Here, SnP2 has an ML-estimated atomic volume Ω of 20.8 Å³ per atom.
In the case of Sm3Si2BrO8, the room-temperature ML-estimated band gap is 3.80 electron-volts.
Here we consider AgDySe3Sr, which has an ML-estimated direct band gap of 2.6 electron-volts.
SmTmGe0.97Mg0.03 has a room-temperature ML-estimated incompressibility of 65 gigapascals.
The room-temperature ML-estimated compression modulus in Mn3S4 is 48 GPa.
BaNb2V2Se11 features an ML-estimated energy gap of 0.21 electron volts.
Recall: the ML-estimated melting point of TeS2 is 492 K.
Figure 3. Structure of Mo3Au2, whose ML-estimated enthalpy of formation is 0.08 eV/atom.
If I recall correctly, Ta1.2V0.8H0.94 has an ML-estimated bulk modulus of 213 gigapascals.
Cr0.94Pd0.06Cl2 -> ML-estimated band gap: 2.70 eV
In the case of GdRh3C0.89B0.11, the room-temperature ML-estimated Poisson ratio is 0.33.
It is well established that the ML-estimated maximum zone-centre phonon frequency of Sr0.4Cd0.6F2 is 350 cm⁻¹.